Properties predicted by machine learning:

We ran ML-r2SCAN+rVV10 on amorphous Mg$_{0.31}$Ge$_{0.41}$Se$_{0.28}$ (remark: a learned potential made the glass) and found that its tensile modulus is 59 GPa.